Machine-learning estimates, not calculations

compound & theory & remark & work of separation [J/m²] \\
\hline
Ni (111)/LaInO3 (001) & surrogate r2SCAN+rVV10 & this method failed a lab check: a work of adhesion's change between two substrates & 1.89 \\
Fd-3m YIr2(111) on Fm-3m Cs2GeF6(111) & surrogate r2SCAN+rVV10 & this method failed a lab check: work of separation & 0.75 \\